Estimates, from a fitted model

# ML-estimated band gap E_g [eV]; ML-estimated elastic modulus [GPa]; ML-estimated thermal conductivity k [W/mK]; ML-estimated melting temperature T_m [K]; ML-estimated energy of formation [eV/atom]
Ba3Sn0.2Bi2.8Se8 is 0.9 52 0.52 1273 -1.18
C$_{0.1}$Si$_{0.9}$ is 0.9 180 31.0 1530 0.00
Ba$_6$In$_8$GeSe$_{20}$ is 2.2 42 0.63 1241 -1.27
ZnCuC$_4$S$_4$N$_4$ is 3.0 22 2.17 604 0.13
CsRb$_{0.6}$K$_{1.4}$Sb is 1.1 19 0.51 887 -0.54
Cd$_2$SnSe$_4$ [Pnma] is 1.4 39 1.20 1104 -0.57
Na2PtS10 is 1.8 26 1.65 675 -0.46
K$_{0.4}$Na$_{1.6}$Se [Fm$\bar{3}$m] is 2.2 33 2.98 1200 -1.25
Na$_2$S$_2$IO$_7$ is 5.0 32 1.47 696 -1.68
SrMgGeSe$_4$ is 2.4 48 1.04 1226 -1.24
Tb$_2$Te$_3$ is 0.76 69 1.06 1797 -1.60
AgIn$_{0.71}$Ga$_{0.29}$O$_2$ is 2.3 100 4.92 1591 -1.32
Cd$_{0.8}$Mg$_{0.2}$Te is 1.8 36 1.95 1245 -0.60
Mo$_{0.82}$W$_{0.18}$O$_{0.4}$Se$_{1.6}$ is 1.5 90 13.8 1394 -0.91
GaSb$_{0.1}$As$_{0.9}$ is 1.1 110 13.8 1328 -0.38
SrSb$_2$S$_4$ is 1.8 40 0.96 958 -0.88